Approximate values: calculated results with some random noise added.

In this work, the energy of segregation per defect for a Σ13(510) grain boundary in W with S at both interstitial site 3 and the tight substitutional site, in a 2-fold supercell at the approximate r²SCAN (VASP, on a learned potential's structure, cutoff ev: 450, mesh ang: 32, semicore: True) level is -2.45 eV.
For the energy of segregation per defect of the Ru grain boundary on (112̄3) with interstitial hole 2 occupied by P, approximate DFT-r2SCAN yields about -2.15 eV.
Within the approximate r²SCAN (Ansatz, relaxing) approximation, the energy of segregation per defect for the Ru (101̄3) GB containing a vacancy at its loose site takes the value about -0.44 eV.
Modelling a Σ = 9 (114) CSL boundary in molybdenum with the atom at the expanded site replaced by oxygen with approximate DFT-r2SCAN, one finds that the energy of segregation per defect is about -2.50 eV.
In the approximate DFT-r2SCAN description of W Σ9(114) GB + O_i (site 1, 2× cell), the energy of segregation per defect is about -2.72 eV.
[approximate HSE06 (Ansatz, on a learned potential's structure, mesh ang: 24)] The energy of segregation per defect for a Σ11(113) grain boundary in Cu with a vacancy at the tight site in a 2-fold supercell is 0.3 eV.
We consider a Σ = 9 (114) CSL boundary in copper with the atom at the expanded site replaced by sulfur, for which the approximate r²SCAN (VASP, on a learned potential's structure, cutoff ev: 450, mesh ang: 45) energy of segregation per defect is -0.19 eV.
Here the energy of segregation per defect for a Σ17(530) grain boundary in Cu with O at interstitial site 1 is given by approximate r²SCAN (VASP, on a learned potential's structure, mesh ang: 48) as -1.5 eV.
For the energy of segregation per defect for a Σ5(310) grain boundary in Cu with C in hole 1, the approximate r²SCAN (VASP, on a learned potential's structure, cutoff ev: 450, mesh ang: 64) value is about -1.1 eV.
Property: energy of segregation per defect; system: the Ru (112̄2) GB with interstitial S (site 1) and two Ru vacancies (loose and tight sites); approximate r²SCAN (VASP, on a learned potential's structure, cutoff ev: 450, mesh ang: 32, semicore: True) value: -1.62 eV.
For reference, the approximate r²SCAN (VASP, on a learned potential's structure, coarse mesh) energy of segregation per defect for a (202̄3) ruthenium grain boundary with oxygen atoms occupying interstices 1 and 3 is about -1.68 eV.
At the approximate DFT-r2SCAN level, the energy of segregation per defect for a Σ5(310) grain boundary in copper with oxygen segregated to interstitial site 1 is about -0.83 eV.
In the case of Co Σ11(113) with P_Co at the tight GB site, the energy of segregation per defect from approximate r²SCAN (VASP, grain ang: 14, mesh ang: 45, relaxed ang: 9) is -0.5 eV.
